Estimates, from a fitted model

ML-estimated band gap [electron volts]:
ZnPH$_{5}$Ge$_{2}$N$_{4}$O$_{3}$: 4.37
Rb2Ag3Sb3S7: 2.08
CdMg(OCN)$_{4}$: 5.03
OBrB: 6.35
PbPO2N: 3.40
Br6Dy3Sb (P42/m): 1.76
Co2P2S0.35O6.65: 3.63
potassium samarium tin selenide KSmSnSe4: 1.88
Sc$_{3}$Sb$_{5}$O$_{7}$F$_{10}$: 4.23
PrCuPtRhO$_{5}$: 1.03
SmAgCdAs2: 0.56
K$_{1.8}$Cs$_{0.2}$SO$_{4}$: 7.43
Sr$_{0.04}$Ca$_{0.96}$FeSeO: 1.80
La$_{3.96}$Nd$_{0.04}$Se$_{3}$O$_{4}$: 1.87
NaTbAs2Se6: 1.47
ZnNiS$_{2}$: 1.16